Rough figures, taken from calculations and perturbed at random.

The approximate r2SCAN result for the free energy of segregation to grain boundaries of lead in copper at 700 K is about -0.70 eV.
We report the approximate r2SCAN top of the highest hop in which the guest moves for F migration by the vacancy mechanism in ZrN (Fm-3m, rock-salt, on N's site, paired with a vacancy of N) as about 1.4 eV.
The approximate HSE06 number for the binding energy (positive if they attract) (between neutral defects) of a $\mathrm{Cl_{O}}$-$\mathrm{Mg_{Zr}}$ pair in monoclinic zirconium oxide (P2$_{1}$/c) is 4.6 eV.
System: migration of the $\mathrm{Cu_{Ir}}$–$\mathrm{V_{Ir}}$ pair in Ir (iridium) (Fm$\bar{3}$m, fcc); functional: approximate r2SCAN; top of the highest hop in which the guest moves: about 0.79 eV.
Turning to substitutional Pb on Ge or Si sites at the Si$_{0.75}$Ge$_{0.25}$/Si(110) interface (sheet concentration of 1.19×10¹⁴ atoms/cm²) (remark: the alloy is an ordered stand-in), the approximate r2SCAN shift of the band offsets (Si0.75Ge0.25 less Si) amounts to about 0.00 eV.
Applied to Sc in place of Al or In at the interface of In0.5Al0.5As on InP(001) (0.72×10¹⁴ per cm²), approximate r2SCAN gives the segregation energy (from the interior of In0.5Al0.5As) as about -0.21 eV.
When $\mathrm{B_{i}}$ diffusion in AlN (aluminium nitride) (P6$_{3}$mc, wurtzite, 3+ charge state) is treated with approximate HSE06, the migration barrier (within the (0 0 1) plane) is about 1.1 eV.
In this work, the shift of the electron barrier for the As-on-Si defect in atomic layer 4 (site 2, next to 4 Si atoms) of the Si/amorphous Co$_{0.50}$Si$_{0.50}$ junction, sample 2 at the approximate r2SCAN (Ansatz, on VASP's structure, cutoff ev: 600) level is -0.8 eV.
With exchange and correlation described by approximate r2SCAN, the segregation energy at the deepest site for hydrogen in ruthenium at 850 K is about -0.10 eV.
For a $\mathrm{Be_{Al}}$-$\mathrm{C_{N}}$ pair in wurtzite aluminium nitride, the metastable transition level above valence band (+3/+2) at the approximate r2SCAN level of theory is about 0.71 eV.
If approximate r2SCAN is used for a $\mathrm{Mg_{Cu}}$-$\mathrm{Zn_{Cu}}$ pair in cuprite (dicopper oxide) (remark: the host may rearrange around Mg_Cu–Zn_Cu(0); the host may rearrange around Mg_Cu–Zn_Cu(-1); at or just beyond a band edge in HSE06), the resulting transition level above valence band (0/-1) is about 0.97 eV.
Checked the approximate HSE06 binding energy (positive if they attract) (Ca_Ga(+1) + In_Ga(0) → Ca_Ga–In_Ga(+1)) for a $\mathrm{Ca_{Ga}}$-$\mathrm{In_{Ga}}$ pair in hexagonal gallium(III) nitride and got about 0.11 eV.
As for migration of the $\mathrm{Sn_{Ga}}$–$\mathrm{V_{Ga}}$ pair in Ga$_{2}$O$_{3}$ (gallia) (C2/m, β-phase, 2- charge state) (remark: r2SCAN's barrier changed by -0.33 eV from the smaller supercell to the larger, so it may not be converged in the cell's size), the top of the highest hop in which the guest moves with approximate HSE06 comes out at about 2.96 eV.
The approximate r2SCAN result for the shift of the band offsets (AlAs less GaAs) of Cl as an interstitial at the interface of AlAs on GaAs(001) (1.56×10¹⁴ per cm²) is 0.09 eV.
What does approximate r2SCAN give for the transition level above valence band (+4/+2) of Si on Zn's site next to Si on Zn's site in wurtzite ZnO (P63mc) (remark: Si_Zn–Si_Zn(+4) may not be converged; at or just beyond a band edge in HSE06)? 1.47 eV.
